crystal  symmetry  system  method  workfunction [eV]
Mn4AlC3  P6_3/mmc  (11-20) slab  ML-r2SCAN  4.12